# Machine-learning estimates (not calculations)

Formula, Functional, Remark, Electron barrier from the first layer into the second [eV]
Zn0.3125Mg0.6875S/ZnSe0.75Te0.25 on GaAs(001), ML-HSE06 + spin-orbit coupling, this method failed a lab check, -0.30
Zn0.4375Cd0.5625Se/In0.5625Al0.25Ga0.1875As0.8125P0.1875 on InP(110), ML-HSE06 + spin-orbit coupling, this method failed a lab check, 0.13
"InxGa1−xAs (x = 0.5)/In0.6875Al0.125Ga0.1875As0.1875P0.8125 heterojunction, coherently strained to (110)-oriented InP", ML-HSE06 + spin-orbit coupling, this method failed a lab check, 0.32
In0.1875Al0.125Ga0.6875As0.75P0.25/Zn0.375Cd0.25Mg0.375Se0.9375Te0.0625 on GaAs(001), ML-HSE06 + spin-orbit coupling, this method failed a lab check, -0.08
"InAs1−xPx (x = 0.625)/Al0.5Ga0.5As0.25Sb0.75 heterojunction, coherently strained to (001)-oriented GaAs", ML-HSE06 + spin-orbit coupling, this method failed a lab check, 0.49
"InxAl1−xN (x = 0.1875)/AlxGa1−xN (x = 0.3125) heterojunction, coherently strained to (0001)-oriented GaN", ML-HSE06 + spin-orbit coupling, this method failed a lab check, 0.04
Al0.9375Ga0.0625As0.3125P0.25Sb0.4375/Ge on AlAs(001), ML-HSE06 + spin-orbit coupling, this method failed a lab check, 0.05
"GaAs1−xPx (x = 0.6875)/AlAs1−xPx (x = 0.6875) heterojunction, coherently strained to (001)-oriented GaAs", ML-HSE06 + spin-orbit coupling, this method failed a lab check, -0.39